Estimates, from a fitted model

For each compound: ML-estimated polycrystalline bulk modulus [GPa]; ML-estimated Debye temperature Θ_D [kelvins]
AlH₆Pr is 59 509
S₇Sn₂Yb₂ (C2/m, no. 12) is 52 247
CrMgRh is 130 380
HoO₈PRb₂W is 55 301
Mn₂.₄₃Fe₀.₃₉₉₅Al₀.₀₇₀₅Cu₀.₁₂Ga₁.₉₈Si₃O₁₂ is 167 611
Ge₂₄Na₄ is 58 283
ScMn4Ge2 is 108 410
BaNiO₆SrTe (Fm3̄m, no. 225) is 115 374
Sr4Gd2BAs3O16 is 98 403
AlGeNaO₄ (P6₃, no. 173) is 58 432
NbBi2 (P63/mmc) is 77 188
Pd2.956Ni0.092Sn0.9044Sb0.0476 is 164 290
Fe₄Ir₂O is 205 313
As₄NiO₁₅Y₂Zn is 100 426
C₃GeSiTi₃ is 167 672
BLiN₄O₈ is 19.7 298